Approximate values: calculated results with some random noise added.

At the approximate HSE06 (Ansatz, unrelaxed, k points: 2) level, the segregation energy relative to the bulk for substitutional B on Si site 3 (4 Ti and 2 Si neighbors) in layer 1 of the a-Ti0.50Si0.50/Si interface (sample 14) is about -0.41 eV.
Note on As substituting for Si in atomic plane 4 of the interface between amorphous Ti0.62(Si,Ge)0.38 and Si0.5Ge0.5 (site 1, coordinated by 2 Ge and 2 Si, sample 1): electron Schottky barrier shift Δφ_Bn with approximate r2SCAN (Ansatz, unrelaxed) is -0.69 eV.
Estimated interfacial work of separation for a film of trigonal CaMg2As2(0001) on orthorhombic Y3TaO7(110) (approximate r2SCAN+rVV10): about 1.4 J m⁻².
If you need the charge-state transition level (0/-2) referenced to the VBM for the lanthanum–copper complex (La_{Hf}–Cu_{i}) in monoclinic hafnium(IV) oxide, approximate PBE0 gives about 5.57 eV.
Property: association energy (positive if bound) for Al_{Ga}⁰ + Al_{Ga}⁰ → (Al_{Ga}–Al_{Ga})⁰; system: the aluminum–aluminum complex (Al_{Ga}–Al_{Ga}) in beta-gallium sesquioxide (C2/m); approximate hybrid DFT (HSE06) value: -0.21 eV.
The short answer is that the approximate hybrid DFT (HSE06) metastable charge-state transition level (+3/+2) under the CBM for the chlorine–oxygen complex (Cl_{O}–O_{i}) in monoclinic zirconium(IV) oxide (P21/c) (remark: Cl_O–O_i(+3) has rearranged away from the named sites) is about 3.2 eV.
Modelling Al_Ga or Al_In at the In0.25Ga0.75N/GaN(0001) interface (2.85×10¹⁴ cm⁻²) with approximate DFT (r2SCAN), one finds that the total energy with the impurity replacing Ga in the first atomic layer of GaN minus that with it at the main interface site is about 0.06 eV.
Result for the germanium–germanium complex (Ge_{Y}–Ge_{Y}) in cubic yttrium sesquioxide, approximate hybrid DFT (HSE06) level, association energy (positive if bound) for Ge_{Y}⁻¹ + Ge_{Y}⁻¹ → (Ge_{Y}–Ge_{Y})⁻²: -0.14 eV.
What does approximate hybrid DFT (HSE06) give for the association energy (positive if bound) for neutral defects of the aluminum–lanthanum complex (Al_{Zr}–La_{Hf}) in hafnium zirconate (HfZrO4) (Pc, ordered mixed crystal) (remark: the host may rearrange around Al_Zr–La_Hf(0))? 1.37 eV.
Our approximate DFT (r2SCAN) estimate of the solute segregation energy ΔE_seg referenced to a bulk-like site in Ge for substitutional Tl on Ge or Si sites at the Ge/Si(001) interface (1.69×10¹⁴ cm⁻²) is about 0.09 eV.
